Machine-learning estimates, not calculations

With estimated r2SCAN+rVV10, we obtain for Re(0001) on a graphite-type C(0001) substrate (remark: this method failed its lab check) an interfacial work of separation of 0.71 J/m2.

With estimated r2SCAN+rVV10, we obtain for P6₃/mmc Ru(0001) on a P2₁3 RhSi(100) substrate an interfacial work of separation of 4.14 J/m2.

Calculations on P4/nmm ZrSiSe(001) on Fd-3m ZnGa2O4(100) with estimated r2SCAN+rVV10 (remark: this method failed a lab check: work of separation) yield an interfacial work of separation of 0.96 J/m2.

With estimated r2SCAN+rVV10, we obtain for P63mc BeO(11-20) on R-3m TlBiTe2(10-14) an interfacial work of separation of 0.37 J/m2.